{"compound": "interface of SrTi0.5Hf0.5O3 with potassium tantalate (substrate: AgNbO3(001))", "method": "an ML model of a dielectric-dependent hybrid + spin-orbit coupling", "remark": "this method failed a lab check", "VBO (SrHf0.5Ti0.5O3 − KTaO3) [eV]": 0.1}
{"compound": "interface of Sr0.5Ba0.5HfO3 with barium titanate (substrate: SrTiO3(001))", "method": "an ML model of a dielectric-dependent hybrid + spin-orbit coupling", "remark": "this method failed a lab check", "VBO (Ba0.5Sr0.5HfO3 − BaTiO3) [eV]": -0.7}
{"compound": "interface of Ba0.5Pb0.5Hf0.5Ti0.5O3 with Ba0.5Sr0.5Hf0.75Sn0.25O3 (substrate: KNbO3(001))", "method": "an ML model of a dielectric-dependent hybrid + spin-orbit coupling", "remark": "this method failed a lab check", "VBO (Ba0.5Pb0.5Hf0.5Ti0.5O3 − Ba0.5Sr0.5Hf0.75Sn0.25O3) [eV]": 1.2}
{"compound": "interface of NaNb0.75Ta0.25O3 with lead titanate (substrate: KNbO3(001))", "method": "an ML model of a dielectric-dependent hybrid + spin-orbit coupling", "remark": "this method failed a lab check", "VBO (NaTa0.25Nb0.75O3 − PbTiO3) [eV]": -1.0}